Estimated by a model fitted to DFT

compound  method  remark  result
Pm-3m Fe4N(111) on R-3m Ba3P2O8(0001)  estimated r²SCAN+rVV10  this method failed a lab check: work of separation  work of separation per unit area 0.58 J/m^2
LiF(001)–Tl(0001) interface  estimated r²SCAN+rVV10  this method failed a lab check: a work of adhesion's change between two substrates  interface separation energy 0.29 J/m^2
Pm-3m LaZn(111) on I4/mmm TiAl3(101)  estimated r²SCAN+rVV10  -  work of separation per unit area 2.78 J/m^2
film of perovskite Ti3AlN(110) on orthorhombic Cr3C2(101)  estimated r²SCAN+rVV10  -  work of separation per unit area 6.05 J/m^2
R-3m Bi3Se4(0001) on Pca21 ZrO2(100)  estimated r²SCAN+rVV10  this method failed a lab check: work of separation  work of separation per unit area 0.31 J/m^2
film of B32 LiGa(111) on ε-GaSe(0001)  estimated r²SCAN+rVV10  this method failed a lab check: work of separation  work of separation per unit area 0.38 J/m^2
C-terminated Ti3AlC(111)–Zn(0001) interface  estimated r²SCAN+rVV10  this method has passed no lab check, and failed one on pairs that react  interface separation energy 2.16 J/m^2
film of cubic Li2Se(111) on monoclinic ZrSe3(001)  estimated r²SCAN+rVV10  -  work of separation per unit area 0.32 J/m^2
film of tetragonal MoB(001) on A15 Cr3Si(100)  estimated r²SCAN+rVV10  -  work of separation per unit area 5.41 J/m^2
film of B2 ThTe(110) on monoclinic Y2Si2O7(110)  estimated r²SCAN+rVV10  this method failed a lab check: work of separation  work of separation per unit area 1.08 J/m^2
P-6m2 InSe(0001) on Pnma BaCu2S2(101)  estimated r²SCAN+rVV10  -  work of separation per unit area 0.39 J/m^2
Ta-terminated Ta2N(0001)–Ba(110) interface  estimated r²SCAN+rVV10  this method has passed no lab check, and failed one on pairs that react  interface separation energy 2.08 J/m^2
CaTiO3(001)–Pd(001) interface  estimated r²SCAN+rVV10  this method failed a lab check: a work of adhesion's change between two substrates  interface separation energy 1.19 J/m^2
film of rhombohedral Ti5Al2C3(0001) on tetragonal TeO2(100)  estimated r²SCAN+rVV10  this method failed a lab check: work of separation  work of separation per unit area 6.37 J/m^2
film of CsCl-type TiTc(111) on orthorhombic K2Se3(110)  estimated r²SCAN+rVV10  this method failed a lab check: work of separation  work of separation per unit area 3.08 J/m^2
film of hexagonal WC(10-11) on rhombohedral TlBiTe2(0001)  estimated r²SCAN+rVV10  this method failed a lab check: work of separation  work of separation per unit area 1.44 J/m^2